Estimates, from a fitted model

Columns: ML-estimated fundamental gap [eV]; ML-estimated formation enthalpy [eV/atom]; ML-estimated Debye temperature Θ_D [K]; ML-estimated static relative permittivity
BaZn0.17Cd0.83SeO (Cmcm): 2.55 -1.92 223 13.8
Ba3InB3O9: 4.48 -2.92 365 10.4
Ir0.1Ga0.9Sb: 0.64 -0.24 260 19.8
HfTeO5 (P21/m): 3.67 -2.26 437 15.6
K9Tl13Se24: 1.47 -0.64 142 14.1
YbAgTe2: 0.87 -0.98 162 18.6
Ga2Rb2Sb2S9: 2.43 -0.80 203 10.9
Nb2K3PSe11: 1.58 -0.82 167 11.0
AlH2SO5F: 8.38 -2.09 558 5.6
B0.1HfN1.9Sr: 2.00 -1.59 414 35.7
H4Te: 4.87 0.22 143 4.96
Cs2PtI2Cl4: 1.78 -1.27 124 6.8
CrRbS2: 1.81 -1.16 318 9.9
ZnHg3S1.96N0.04Cl4: 2.59 -0.80 143 12.1
Pr8CuSm2O16: 2.32 -3.49 372 22.2
Si0.95V0.05O2: 4.07 -3.08 581 5.1